# Surrogate-model predictions for real and hypothetical materials (not simulated directly)

- junction between Ba0.5Sr0.5TiO3 and Sr0.5Pb0.5Hf0.25Ti0.75O3, (001) orientation, at the in-plane lattice constant of KTaO3: an ML model of a dielectric-dependent hybrid with spin–orbit coupling (remark: this method failed a lab check) conduction band offset Ec(Sr0.5Pb0.5Hf0.25Ti0.75O3) − Ec(Ba0.5Sr0.5TiO3) 0.07 eV